Q: What does ML-r²SCAN give for Zr$_2$TiInN(112) (P4/mmm, no. 123)?
A: The workfunction is 3.79 eV.

Task: estimate the ML-r²SCAN result for Mn$_2$Al$_9$ (Cmcm, no. 63).
Answer: shear modulus G 65 GPa

Task: estimate the ML-r2SCAN+rVV10 with HSE06 band edges result for R-3 CaSnF6(01-12) on P63/mmc GaS(0001).
Answer: valence band step from the substrate to the film -5.27 eV

Task: estimate the ML-r²SCAN result for Rh$_2$Ge/AlGaSb$_2$(001).
Answer: interfacial energy γ 0.20 J m⁻²